Machine-learning estimates, not calculations

Formula & Theory & Remark & Work of separation [J/m²] \\
\hline
yttrium antimonide (100)/SnF3 (100) & ML-predicted r2SCAN+rVV10 & this method failed a lab check: work of separation & 0.8 \\
P63/mmc Dy(0001) on P4/nmm TaMoN(001) & ML-predicted r2SCAN+rVV10 & - & 2.6 \\
PaAs (100)/Nb3B4 (001) & ML-predicted r2SCAN+rVV10 & - & 2.9 \\
Y(0001) on Nb2C(0001) (anti-CdI2 structure) & ML-predicted r2SCAN+rVV10 & this method has passed no lab check, and failed one on pairs that react & 3.4 \\
I4/mmm WSi2(110) on P6/mmm ZrB2(10-11) & ML-predicted r2SCAN+rVV10 & - & 3.8 \\
Ni3Sn4 (001)/CaZn2As2 (0001) & ML-predicted r2SCAN+rVV10 & this method failed a lab check: work of separation & 1.1 \\
fcc cobalt (111)/magnesium antimonide (10-11) & ML-predicted r2SCAN+rVV10 & this method failed a lab check: work of separation & 1.7 \\
tantalum nitride (10-11) (P-6m2)/strontium metatantalate (100) & ML-predicted r2SCAN+rVV10 & this method failed a lab check: work of separation & 2.4 \\
chromium dioxide (100)/calcium telluride (100) & ML-predicted r2SCAN+rVV10 & this method failed a lab check: work of separation & 1.3 \\
niobium arsenide (001)/tungsten carbide (11-20) & ML-predicted r2SCAN+rVV10 & - & 4.8 \\
Hf5Ge3 (10-10)/lanthanum dihydride (110) & ML-predicted r2SCAN+rVV10 & - & 1.9 \\
TmMg (110)/LiTa3O8 (110) & ML-predicted r2SCAN+rVV10 & this method failed a lab check: work of separation & 2.6 \\